Formula  Space group  Case  Theory  Remark  Acceptor ionization energy (0/-) [eV]
Na₃Sr₂Nb₂Tl₃Pb₂Se₁₂  #2  V_Nb defect  ML-HSE06 hybrid DFT  further charges may be stable  0.68
BaGeTeO₆  #188  C_O defect  ML-r2SCAN with HSE06 band edges  further charges may be stable  3.95